Approximate values from a learned model (not simulated directly).

At the ML-r2SCAN meta-GGA level, Ca2PdPtZn6 (space group Fm-3m) shows an imaginary part of the dielectric constant due to interband transitions at 1.5 eV of 14.1. According to ML-r2SCAN meta-GGA, Y4Mg3AlZn3In (space group Cmmm) has an imaginary part of the dielectric constant due to interband transitions at 1.5 eV of 25.5. At the ML-r2SCAN meta-GGA level, HfVAl (space group Ima2) shows an imaginary part of the dielectric constant due to interband transitions at 1.5 eV of 29.4. At the ML-r2SCAN meta-GGA level, Mg2CoRh (space group P21/m) shows an imaginary part of the dielectric constant due to interband transitions at 1.5 eV of 26.8. At the ML-r2SCAN meta-GGA level, Zr2Al2GaGe (space group P-421m) shows an imaginary part of the dielectric constant due to interband transitions at 1.5 eV of 22.4. At the ML-r2SCAN meta-GGA level, Al5Te (space group Cm) shows an imaginary part of the dielectric constant due to interband transitions at 1.5 eV of 47.3. According to ML-r2SCAN meta-GGA, CaRh2Sn2 (space group P4/nmm) has an imaginary part of the dielectric constant due to interband transitions at 1.5 eV of 20.0. At the ML-r2SCAN meta-GGA level, Ca2IrC (space group P4/mmm) shows an imaginary part of the dielectric constant due to interband transitions at 1.5 eV of 7.3. At the ML-r²SCAN+rVV10 level, CaLa2InO (space group P4/mmm) shows an imaginary part of the dielectric constant due to interband transitions at 1.5 eV of 23.9. At the ML-r2SCAN meta-GGA level, Mg2Cu2Al3 (space group Cmcm) shows an imaginary part of the dielectric constant due to interband transitions at 1.5 eV of 33.9. According to ML-r2SCAN meta-GGA, BaCoGaGe2 (space group I-4m2) has an imaginary part of the dielectric constant due to interband transitions at 1.5 eV of 21.4. At the ML-r2SCAN meta-GGA level, Ca3V4Cr4InRu (space group Cc) shows an imaginary part of the dielectric constant due to interband transitions at 1.5 eV of 24.2. At the ML-r2SCAN meta-GGA level, Au2GeBi (space group R-3m) shows an imaginary part of the dielectric constant due to interband transitions at 1.5 eV of 31.6. At the ML-r2SCAN meta-GGA level, Sr2Ca2Mg3 (space group P21/m) shows an imaginary part of the dielectric constant due to interband transitions at 1.5 eV of 9.2. At the ML-r2SCAN meta-GGA level, Mg4PW3N8 (space group R-3m) shows an imaginary part of the dielectric constant due to interband transitions at 1.5 eV of 1.31. According to ML-r2SCAN meta-GGA, Ni2Cu3Sn4 (space group C2/m) has an imaginary part of the dielectric constant due to interband transitions at 1.5 eV of 26.2. According to ML-r2SCAN meta-GGA, ZrNbNi (space group P4/nmm) has an imaginary part of the dielectric constant due to interband transitions at 1.5 eV of 32.7. At the ML-r²SCAN+rVV10 level, AgAuSn2Te4 (space group P2/m) shows an imaginary part of the dielectric constant due to interband transitions at 1.5 eV of 23.3. At the ML-r2SCAN meta-GGA level, Sc3TiCo2 (space group Fd-3m) shows an imaginary part of the dielectric constant due to interband transitions at 1.5 eV of 29.0. According to ML-r2SCAN meta-GGA, BaZn4Ir2 (space group P42/mnm) has an imaginary part of the dielectric constant due to interband transitions at 1.5 eV of 23.2. At the ML-r²SCAN+rVV10 level, Hf2Sc7Mn2GaBi (space group P42/nnm) shows an imaginary part of the dielectric constant due to interband transitions at 1.5 eV of 23.4. At the ML-r2SCAN meta-GGA level, YSc6Ge4BPd2 (space group P-3m1) shows an imaginary part of the dielectric constant due to interband transitions at 1.5 eV of 19.5. According to ML-r2SCAN meta-GGA, InGa6Sn (space group Amm2) has an imaginary part of the dielectric constant due to interband transitions at 1.5 eV of 43.3. According to ML-r2SCAN meta-GGA, Y4Mn10Si13 (space group P3m1) has an imaginary part of the dielectric constant due to interband transitions at 1.5 eV of 24.0.